Machine-learning estimates, not calculations

When a Ti–Nb defect pair (Ti_Zr–Nb_Zr) in monoclinic ZrO2 is calculated with surrogate HSE06, the Eb (isolated defects minus complex) for Nb_Zr[+1] + Ti_Zr[0] → (Nb_Zr-Ti_Zr)[+1] is 0.09 eV. We ran ML-estimated HSE06 on a vacancy–F defect pair (Vac_In–F_P) in zinc-blende InP and found that its Eb (isolated defects minus complex) for F_P[+2] + Vac_In[−2] → (F_P-Vac_In)[0] is 2.58 eV. When a Cr–Hf defect pair (Cr_i–Hf_Al) in alpha-Al2O3 in R-3c, no. 167 is calculated with ML-estimated HSE06, the Eb (isolated defects minus complex) for Hf_Al[0] + Cr_i[0] → (Hf_Al-Cr_i)[0] is 1.49 eV. We ran ML-predicted HSE06 on Fe on Hf's site next to S on O's site in HfO2 in Pca21 and found that its Eb (isolated defects minus complex) for neutral pair from neutral constituents is 1.54 eV. We ran estimated HSE06 on a Cu–Zr defect pair (Cu_i–Zr_In) in cubic In2O3 and found that its Eb (isolated defects minus complex) for Fermi energy at mid-gap is -0.42 eV. We ran ML-predicted HSE06 on a Sb–B defect pair (Sb_Hf–B_Zr) in HfZrO4 in Pc, no. 7 (ordered alloy phase) and found that its Eb (isolated defects minus complex) for B_Zr[−1] + Sb_Hf[+1] → (B_Zr-Sb_Hf)[0] is 0.59 eV. When a N–Cu defect pair (N_O–Cu_Sr) in antiferrodistortive SrTiO3 is calculated with estimated HSE06, the Eb (isolated defects minus complex) for Cu_Sr[−1] + N_O[+2] → (Cu_Sr-N_O)[+1] is 0.8 eV. We ran surrogate HSE06 on a Si–Mo defect pair (Si_Ga–Mo_Ga) in monoclinic Ga2O3 and found that its Eb (isolated defects minus complex) for Mo_Ga[+1] + Si_Ga[+1] → (Mo_Ga-Si_Ga)[+2] is -0.33 eV. We ran ML-HSE06 on a S–Be defect pair (S_Se–Be_W) in 2H-WSe2 and found that its Eb (isolated defects minus complex) for Be_W[−1] + S_Se[0] → (Be_W-S_Se)[−1] is 0.25 eV. When F on As's site next to Si on B's site in cubic BAs in F-43m is calculated with estimated HSE06, the Eb (isolated defects minus complex) for neutral pair from neutral constituents is 2.23 eV. When a P–Mn defect pair (P_N–Mn_Ga) in hexagonal GaN is calculated with ML-HSE06, the Eb (isolated defects minus complex) for neutral pair from neutral constituents is 0.64 eV. When Cu on Mo's site next to interstitial Li in 2H-MoS2 in P63/mmc is calculated with ML-HSE06, the Eb (isolated defects minus complex) for Cu_Mo[−1] + Li_i[+1] → (Cu_Mo-Li_i)[0] is 0.69 eV. We ran ML-HSE06 on Bi on C's site next to a vacancy of C in 3C-SiC in F-43m and found that its Eb (isolated defects minus complex) for neutral pair from neutral constituents is 2.59 eV. We ran estimated HSE06 on a Cr–B defect pair (Cr_i–B_Si) in sinoite (Si2N2O) and found that its Eb (isolated defects minus complex) for B_Si[−1] + Cr_i[0] → (B_Si-Cr_i)[−1] is 0.51 eV. We ran surrogate HSE06 on a Nb–Hf defect pair (Nb_Si–Hf_Si) in α-quartz SiO2 and found that its Eb (isolated defects minus complex) for Hf_Si[0] + Nb_Si[+1] → (Hf_Si-Nb_Si)[+1] is 0.13 eV. When Sc on In's site next to interstitial H in InGaZnO4 in P2/m (an ordered alloy) is calculated with ML-estimated HSE06, the Eb (isolated defects minus complex) for Sc_In[0] + H_i[+1] → (Sc_In-H_i)[+1] is 0.19 eV. When Se on Si's site next to interstitial Na in diamond cubic Si in Fd-3m is calculated with surrogate HSE06, the Eb (isolated defects minus complex) for Se_Si[0] + Na_i[+1] + e⁻ → (Se_Si-Na_i)[0] is 0.57 eV. We ran surrogate HSE06 on interstitial Li next to interstitial Ni in ceria (CeO2) in Fm-3m and found that its Eb (isolated defects minus complex) for Li_i[+1] + Ni_i[0] → (Li_i-Ni_i)[+1] is 0.31 eV. We ran ML-estimated HSE06 on an O–Ga defect pair (O_i–Ga_Al) in wurtzite AlN in P6_3mc, no. 186 and found that its Eb (isolated defects minus complex) for Ga_Al[0] + O_i[0] → (Ga_Al-O_i)[0] is -0.04 eV. When a K–Nb defect pair (K_i–Nb_Sn) in rutile SnO2 is calculated with surrogate HSE06, the Eb (isolated defects minus complex) for Fermi energy at the conduction band edge is -0.23 eV. When a Cl–Ti defect pair (Cl_i–Ti_Ga) in cubic GaAs is calculated with ML-estimated HSE06, the Eb (isolated defects minus complex) for neutral pair from neutral constituents is 0.83 eV. When a Mn–Mg defect pair (Mn_Si–Mg_Zr) in ZrSiO4 in I4_1/amd, no. 141 is calculated with surrogate HSE06, the Eb (isolated defects minus complex) for Fermi energy at mid-gap is 0.14 eV. We ran ML-predicted HSE06 on a Mn–vacancy defect pair (Mn_i–Vac_Si) in β-Si3N4 in P6_3/m, no. 176 and found that its Eb (isolated defects minus complex) for Vac_Si[−4] + Mn_i[0] → (Vac_Si-Mn_i)[−4] is 2.03 eV. We ran ML-estimated HSE06 on a H–O defect pair (H_i–O_Ge) in zinc-blende SiGe (ordered alloy phase) and found that its Eb (isolated defects minus complex) for O_Ge[+1] + H_i[−1] → (O_Ge-H_i)[0] is 1.81 eV. When a F–Ag defect pair (F_i–Ag_Al) in zinc-blende AlAs in F-43m, no. 216 is calculated with ML-estimated HSE06, the Eb (isolated defects minus complex) for Ag_Al[−2] + F_i[−1] → (Ag_Al-F_i)[−3] is -0.57 eV. We ran surrogate HSE06 on a Ni–Cl defect pair (Ni_Zn–Cl_Se) in sphalerite ZnSe and found that its Eb (isolated defects minus complex) for Cl_Se[+1] + Ni_Zn[−1] → (Cl_Se-Ni_Zn)[0] is 0.75 eV. When Ga on Zn's site next to Mg on Zn's site in wurtzite ZnO in P63mc is calculated with estimated HSE06, the Eb (isolated defects minus complex) for neutral pair from neutral constituents is -0.02 eV. We ran ML-estimated HSE06 on a Fe–Na defect pair (Fe_i–Na_Ga) in zinc-blende GaP and found that its Eb (isolated defects minus complex) for Na_Ga[−1] + Fe_i[+1] → (Na_Ga-Fe_i)[0] is 1.02 eV. We ran ML-predicted HSE06 on a Co–F defect pair (Co_i–F_S) in 2H-WS2 in P6_3/mmc, no. 194 and found that its Eb (isolated defects minus complex) for F_S[0] + Co_i[0] → (F_S-Co_i)[0] is 0.89 eV. When the F–vacancy pair (Vac_C–F_C) in cubic diamond (C) is calculated with surrogate HSE06, the Eb (isolated defects minus complex) for F_C[0] + Vac_C[−1] → (F_C-Vac_C)[−1] is 5.4 eV. When a Se–F defect pair (Se_O–F_O) in cubic Y2O3 is calculated with ML-HSE06, the Eb (isolated defects minus complex) for Fermi energy at mid-gap is 0.25 eV. We ran ML-predicted HSE06 on a Ni–Nb defect pair (Ni_Ti–Nb_Ti) in anatase (TiO2) and found that its Eb (isolated defects minus complex) for Nb_Ti[+1] + Ni_Ti[−2] → (Nb_Ti-Ni_Ti)[−1] is 0.21 eV.